Surrogate-model predictions for possibly hypothetical materials (not simulated directly):

Task: estimate the ML-r²SCAN result for Ti3VC3 (space group Cmcm).
Answer: Young's modulus 357 GPa

Task: estimate the ML-r²SCAN result for Hf3Zn2 (space group P-42m).
Answer: estimated band gap with spin-orbit coupling 0.00 eV

Q: What does ML-r²SCAN give for Y2V3Ir (space group R-3m)?
A: The interband ε2 (5 eV) is 8.7.

Task: estimate the ML-r²SCAN result for CaB5O7F3 (space group Cmc2_1).
Answer: widest phonon gap 60 cm-1